Machine-learning estimates, not calculations

Formula  Theory  Remark  W$_{sep}$ [J/m2]
YPd$_{3}$ (111)/Co$_{2}$MnSi (111) interface  ML-estimated r2SCAN+rVV10  -  3.3
ZrSi (001)/SrAg$_{5}$ (11$\bar{2}$1) interface  ML-estimated r2SCAN+rVV10  -  2
NaCl (001) with a W (110) overlayer  ML-estimated r2SCAN+rVV10  this method failed a lab check: a work of adhesion's change between two substrates  0.4
Zr$_{5}$Al$_{3}$C (10$\bar{1}$0)/RbF (100) interface  ML-estimated r2SCAN+rVV10  this method failed a lab check: work of separation  0.6
Sr$_{2}$Nb$_{5}$O$_{9}$ (001)/InGaSb$_{2}$ (001) [zincblende (100)] interface  ML-estimated r2SCAN+rVV10  this method failed a lab check: work of separation  1.1
Hf$_{5}$Ge$_{3}$ (10$\bar{1}$1)/RbTbS$_{2}$ (10$\bar{1}$4) interface  ML-estimated r2SCAN+rVV10  this method failed a lab check: work of separation  1.6
Zr$_{3}$O (0001)/SrAg$_{5}$ (0001) interface  ML-estimated r2SCAN+rVV10  -  3
Pm-3m SrZrO3(110) on F-43m BAs(110)  ML-estimated r2SCAN+rVV10  -  1.4
Sc(0001) on Si3N4(10−10) (α-silicon nitride structure)  ML-estimated r2SCAN+rVV10  this method failed its lab check  3.6
NdSe (100)/SrO (100) interface  ML-estimated r2SCAN+rVV10  this method failed a lab check: work of separation  0.6
Ti$_{2}$O (10$\bar{1}$0)/Nb (110) interface  ML-estimated r2SCAN+rVV10  -  4.4
Cu$_{3}$Au (110)/Yb (100) interface  ML-estimated r2SCAN+rVV10  -  2.6